Estimated by a model fitted to DFT

Within ML-r2SCAN+rVV10, a film of D88 Ti5Si3 (10-10) on cubic Cs2SnCl6 (110) (remark: this method failed a lab check: work of separation) is found to have a work of separation of 1.84 J/m2.

Within ML-r2SCAN+rVV10, a film of hexagonal Y5Ge3 (0001) on rhombohedral Bi2Te2S (0001) (remark: this method failed a lab check: work of separation) is found to have a work of separation of 1.92 J/m2.

Within ML-r2SCAN+rVV10, Fm-3m CoSi2(111) on Ibam Ti6Ge5(011) is found to have a work of separation of 3.42 J/m2.

a film of tetragonal Ti5Se4 (110) on face-centered cubic Pt (111) was studied in ML-r2SCAN+rVV10, where its work of separation equals 2.5 J/m2.

a film of orthorhombic Ta5B6 (010) on monoclinic GdNbO4 (110) was studied in ML-r2SCAN+rVV10 (remark: this method failed a lab check: work of separation), where its work of separation equals 1.21 J/m2.

Within ML-r2SCAN+rVV10, a film of cubic ScPtSb (110) on cubic RbI (110) is found to have a work of separation of 0.45 J/m2.

Within ML-r2SCAN+rVV10, a film of hexagonal Sr (0001) on bct Pa (110) is found to have a work of separation of 1.61 J/m2.

a film of cubic SnF3 (100) on orthorhombic Zn2SnO4 (001) [spinel (100)] was studied in ML-r2SCAN+rVV10, where its work of separation equals 0.99 J/m2.

Within ML-r2SCAN+rVV10, P213 FeSi(110) on Pnnm In4Te3(010) is found to have a work of separation of 1.21 J/m2.

Within ML-r2SCAN+rVV10, a film of hexagonal Hf (10-11) on hexagonal Sr (0001) is found to have a work of separation of 1.68 J/m2.

a film of trigonal GeO2 (01-11) on orthorhombic inverse perovskite Sr3SiO (010) was studied in ML-r2SCAN+rVV10, where its work of separation equals 3.01 J/m2.

a film of face-centered cubic Ni (111) on face-centered cubic Ag (111) was studied in ML-r2SCAN+rVV10, where its work of separation equals 2.76 J/m2.

a film of monoclinic Nb2Se3 (10-1) on hexagonal Ti3Se4 (10-10) was studied in ML-r2SCAN+rVV10, where its work of separation equals 1.6 J/m2.

a film of H-phase Ti2AlN (0001) on L12 TmIn3 (110) was studied in ML-r2SCAN+rVV10, where its work of separation equals 3.07 J/m2.

Within ML-r2SCAN+rVV10, a film of hexagonal LaZn5 (11-21) on tetragonal Y2Ge2O7 (001) (remark: this method failed a lab check: work of separation) is found to have a work of separation of 1.29 J/m2.

a film of orthorhombic ScSi (010) on rhombohedral RbDyS2 (10-14) was studied in ML-r2SCAN+rVV10 (remark: this method failed a lab check: work of separation), where its work of separation equals 1.2 J/m2.

Within ML-r2SCAN+rVV10, Pb (111)/TiSi-terminated Mn5Si3-type Ti5Si3 (10−11) (remark: this method has passed no lab check, and failed one on pairs that react) is found to have a work of separation of 1.68 J/m2.

P-3m1 PdTe2(0001) on I4/mmm Sr4As2O(001) was studied in ML-r2SCAN+rVV10 (remark: this method failed a lab check: work of separation), where its work of separation equals 0.79 J/m2.

R-3m RbLaO2(0001) on P63/mmc TlInS2(0001) was studied in ML-r2SCAN+rVV10, where its work of separation equals 0.87 J/m2.

Within ML-r2SCAN+rVV10, a film of cubic LaS (100) on cubic AlP (110) (remark: this method failed a lab check: work of separation) is found to have a work of separation of 0.9 J/m2.

Within ML-r2SCAN+rVV10, a film of NaCl-type TbAs (100) on orthorhombic RuP2 (010) (remark: this method failed a lab check: work of separation) is found to have a work of separation of 1.34 J/m2.

Within ML-r2SCAN+rVV10, Fm-3m Al(100) on I41/amd YSi2(101) is found to have a work of separation of 1.75 J/m2.

P-6m2 MoP(0001) on C2/c Ta2O5(100) was studied in ML-r2SCAN+rVV10 (remark: this method failed a lab check: work of separation), where its work of separation equals 2.32 J/m2.

Within ML-r2SCAN+rVV10, a film of hexagonal ZnO (0001)A on 4H SiC (0001)B is found to have a work of separation of 5.78 J/m2.

a film of orthorhombic BaCO3 (100) on orthorhombic MgB4 (001) was studied in ML-r2SCAN+rVV10, where its work of separation equals 0.97 J/m2.

a film of cubic LaRu2 (110) on rhombohedral PdCoO2 (0001) was studied in ML-r2SCAN+rVV10, where its work of separation equals 4.51 J/m2.

Re (0001)/rutile-type ZnF2 (110) was studied in ML-r2SCAN+rVV10 (remark: this method failed a lab check: a work of adhesion's change between two substrates), where its work of separation equals 0.84 J/m2.

a film of cubic SrF2 (111) on trigonal Mg3Sb2 (0001) was studied in ML-r2SCAN+rVV10, where its work of separation equals 0.51 J/m2.

a film of CsCl-type HoRh (110) on trigonal CaZn2As2 (10-11) was studied in ML-r2SCAN+rVV10 (remark: this method failed a lab check: work of separation), where its work of separation equals 1.69 J/m2.

Within ML-r2SCAN+rVV10, a film of hexagonal YGa2 (0001) on cubic FeRh (100) is found to have a work of separation of 3.22 J/m2.

a film of tetragonal Mo2B (001) on orthorhombic BaCO3 (101) was studied in ML-r2SCAN+rVV10 (remark: this method failed a lab check: work of separation), where its work of separation equals 0.79 J/m2.

Within ML-r2SCAN+rVV10, a film of rhombohedral Ti5Al2C3 (0001) on cubic Pd13Te3 (111) is found to have a work of separation of 4.28 J/m2.